Machine-learning estimates, not calculations

WC-type MoP(10-11) on top of orthorhombic Ca2SnO4(010) was studied in ML-predicted r2SCAN+rVV10 (remark: this method failed a lab check: work of separation), where its work of separation equals 2 J/m².